Regarding CuNiO2, its ML-estimated bulk modulus is 140 GPa.
Regarding H2Sn, its ML-estimated bulk modulus is 47 GPa.
Regarding Mg(ClO3)2, its ML-estimated bulk modulus is 23 GPa.
Regarding Zn0.6Fe0.4Se, its ML-estimated bulk modulus is 51 GPa.